Within ML-r²SCAN+rVV10, the I4̄ ZnGa₂S₄(100)/P3₁21 GeO₂(101̄0) interface (remark: this method failed a lab check) is found to have a work of separation of 1.3 J m-2. the I4/mmm WSi₂(001)/Cmcm FeAl₆(111) interface was studied in ML-r²SCAN+rVV10 (remark: this method failed a lab check), where its work of separation equals 3.0 J m-2. Within ML-r²SCAN+rVV10, I4/mmm Rb2HgO2(001) on Pm-3m LaCd(100) (remark: this method failed a lab check) is found to have a work of separation of 2.0 J m-2. the R3̄m KBiS₂(112̄0)/I4₁/amd ScPO₄(100) interface was studied in ML-r²SCAN+rVV10 (remark: this method failed a lab check), where its work of separation equals 0.6 J m-2.